Estimates, from a fitted model

ML-estimated high-frequency permittivity:
Fe₂GeSe₄: 10.8
zinc metagermanate: 3.76
SrLaBiO4: 4.92
Pb₁.₈₃Mg₀.₇Nb₁.₃O₆.₃₉: 5.5
EuTaO4: 4.40
Sr₀.₉₆Ca₀.₀₄S: 4.30
In₂CuS₄: 7.8
NiCr₂S₃.₈₄O₀.₁₆: 12.4
I₀.₉₇V₀.₀₃F₃ [Cmc2₁]: 2.89
Na₃Ti₂Cr₃Te₄S₆: 10.3
BaTe₀.₇₅O₀.₂₅: 5.2
BaSiTe3: 7.1
Mg₂AlSbN₄: 4.50
CdBr₂O₂: 4.05
Rb4NdBr7: 2.66
AgRuF₅: 3.23